Surrogate-model predictions

Formula	Theory	Remark	Work of separation [J/m²]
Cmcm SrSn(111) on I4/mmm Ca4As2O(001)	ML-estimated r2SCAN+rVV10	this method failed a lab check: work of separation	0.63
Nb5B6(010) [Cmmm]/Nb3B2(100) [P4/mbm] stack	ML-estimated r2SCAN+rVV10	-	5.65
Cd(10-10) [P6_3/mmc]/LaAsTe(001) [Pnma] stack	ML-estimated r2SCAN+rVV10	this method failed a lab check: work of separation	0.83
Co2Al9(001) [P2_1/c]/GeTe(100) [Fm-3m] stack	ML-estimated r2SCAN+rVV10	this method failed a lab check: work of separation	1.53
LaNbO4(010) [C2/c]/GaN(11-20) [P6_3mc] stack	ML-estimated r2SCAN+rVV10	-	2
TmIn3(110) [Pm-3m]/BaAu2P4(001) [Fddd] stack	ML-estimated r2SCAN+rVV10	this method failed a lab check: work of separation	1.8
Pbcn W2C(010) on Cmc21 Si2N2O(110)	ML-estimated r2SCAN+rVV10	this method failed a lab check: work of separation	3.18
Nb(100) [Im-3m]/Ag2O(100) [Pn-3m] stack	ML-estimated r2SCAN+rVV10	this method failed a lab check: work of separation	5.71